Surrogate-model predictions for real and hypothetical materials.

We ran ML-r²SCAN+rVV10 on glassy P2O5-Al2O3-SrO-CaO (molar ratio 42.4:17.6:28.8:11.2) (remark: a learned potential made the glass) and found that its density is 3.01 g/cm³.

We ran ML-r²SCAN+rVV10 on glassy Sb33Te29S25Ge13 (remark: a learned potential made the glass) and found that its density is 5.07 g/cm³.

When amorphous Hf46Si31W23 oxide is calculated with ML-r²SCAN+rVV10 (remark: a learned potential made the glass), the density is 5.95 g/cm³.

When amorphous Si63H24Sr13 oxide is calculated with ML-r²SCAN+rVV10 (remark: a learned potential made the glass), the density is 2.71 g/cm³.

We ran ML-r²SCAN+rVV10 on amorphous P56Al30Ta14 oxide (remark: a learned potential made the glass) and found that its density is 3.22 g/cm³.

We ran ML-r²SCAN+rVV10 on glassy SiO2-CaO (molar ratio 82:18) (remark: a learned potential made the glass) and found that its density is 2.42 g/cm³.

We ran ML-r²SCAN+rVV10 on glassy Ta2O5-TiO2-SiO2 (molar ratio 68.1:23.5:8.4) (remark: a learned potential made the glass) and found that its density is 6.85 g/cm³.

We ran ML-r²SCAN+rVV10 on amorphous Ca22Te78 (remark: a learned potential made the glass) and found that its density is 5.12 g/cm³.

We ran ML-DFT-r2SCAN on non-crystalline Ta61Ni21Nb18 (remark: a learned potential made the glass) and found that its density is 13.87 g/cm³.

We ran ML-r²SCAN+rVV10 on amorphous Nb52N32Hf16 oxide (remark: a learned potential made the glass) and found that its density is 4.80 g/cm³.

When glassy Se42Te37Ta21 is calculated with ML-r²SCAN+rVV10 (remark: a learned potential made the glass), the density is 6.24 g/cm³.

When amorphous Pb94Ti3La3 oxide is calculated with ML-r²SCAN+rVV10 (remark: a learned potential made the glass), the density is 7.89 g/cm³.

When amorphous Ge33Se24Te43 is calculated with ML-r²SCAN+rVV10 (remark: a learned potential made the glass), the density is 5.01 g/cm³.

When glassy Hf0.71Ge0.29O0.8N0.8 is calculated with ML-r²SCAN+rVV10 (remark: a learned potential made the glass), the density is 8.66 g/cm³.

We ran ML-r²SCAN+rVV10 on amorphous P71Te7Se22 (remark: a learned potential made the glass) and found that its density is 3.32 g/cm³.

When glassy Y0.42Al0.34Hf0.24O0.9N0.48 is calculated with ML-r²SCAN+rVV10 (remark: a learned potential made the glass), the density is 5.79 g/cm³.

We ran ML-DFT-r2SCAN on non-crystalline Cu46Zr45Mg9 (remark: a learned potential made the glass) and found that its density is 6.87 g/cm³.

We ran ML-r²SCAN+rVV10 on amorphous As18In9Se73 (remark: a learned potential made the glass) and found that its density is 4.62 g/cm³.

We ran ML-r²SCAN+rVV10 on amorphous Si32Se43Te25 (remark: a learned potential made the glass) and found that its density is 3.68 g/cm³.

We ran ML-r²SCAN+rVV10 on glassy Ga2O3-Al2O3-ZnO (molar ratio 31.8:23.3:45) (remark: a learned potential made the glass) and found that its density is 4.60 g/cm³.

When glassy SnO2-ZnO-GeO2-SiO2 (molar ratio 62:18:16:4) is calculated with ML-r²SCAN+rVV10 (remark: a learned potential made the glass), the density is 5.96 g/cm³.

We ran ML-r²SCAN+rVV10 on glassy Si0.81Zr0.19O0.96N0.69 (remark: a learned potential made the glass) and found that its density is 3.23 g/cm³.

When glassy La2O3-WO3-SiO2 (molar ratio 30.7:47.1:22.2) is calculated with ML-r²SCAN+rVV10 (remark: a learned potential made the glass), the density is 5.86 g/cm³.

We ran ML-r²SCAN+rVV10 on glassy In10S90 (remark: a learned potential made the glass) and found that its density is 2.52 g/cm³.

We ran ML-r²SCAN+rVV10 on amorphous Ga44Al41Ge15 oxide (remark: a learned potential made the glass) and found that its density is 4.34 g/cm³.

When glassy SnO2-ZrO2-ZnO (molar ratio 39:31:30) is calculated with ML-r²SCAN+rVV10 (remark: a learned potential made the glass), the density is 5.99 g/cm³.

When amorphous Al55Si29Sr16 oxide is calculated with ML-r²SCAN+rVV10 (remark: a learned potential made the glass), the density is 3.04 g/cm³.

When amorphous Al50B36Si14 oxide is calculated with ML-r²SCAN+rVV10 (remark: a learned potential made the glass), the density is 2.53 g/cm³.

We ran ML-r²SCAN+rVV10 on amorphous Si65Ni35 oxide (remark: a learned potential made the glass) and found that its density is 2.86 g/cm³.

We ran ML-r²SCAN+rVV10 on glassy In2O3-HfO2-Al2O3-Ga2O3 (molar ratio 37.8:42.5:11:8.7) (remark: a learned potential made the glass) and found that its density is 7.03 g/cm³.

When glassy ZrO2-Nb2O5-Ta2O5-GeO2 (molar ratio 58.8:19:11.8:10.5) is calculated with ML-r²SCAN+rVV10 (remark: a learned potential made the glass), the density is 5.54 g/cm³.

When glassy S40Ge36Sb24 is calculated with ML-r²SCAN+rVV10 (remark: a learned potential made the glass), the density is 4.34 g/cm³.